Pt(001) in contact with LaAlO3(10−10) / ML-r²SCAN+rVV10 with HSE06 band edges / n-type Schottky barrier height: 2.77 eV
Ag(001) in contact with CaWO4(112) / ML-r²SCAN+rVV10 with HSE06 band edges / n-type Schottky barrier height: 1.19 eV
Fe(110) in contact with KCl(001) / ML-r²SCAN+rVV10 with HSE06 band edges / n-type Schottky barrier height: 2.33 eV
Nb(110) in contact with WO3(010) / ML-r²SCAN+rVV10 with HSE06 band edges / n-type Schottky barrier height: -0.14 eV
Ir(111) in contact with HfSiO4(101) / ML-r²SCAN+rVV10 with HSE06 band edges / n-type Schottky barrier height: 4.51 eV
Bi(0001) in contact with CdF2(110) / ML-r²SCAN+rVV10 with HSE06 band edges / n-type Schottky barrier height: 1.04 eV
Ni(111) in contact with LaGaO3(010) / ML-r²SCAN+rVV10 with HSE06 band edges / n-type Schottky barrier height: 2.88 eV
Mo(110) in contact with InTaO4(−111) / ML-r²SCAN+rVV10 with HSE06 band edges / n-type Schottky barrier height: 1.57 eV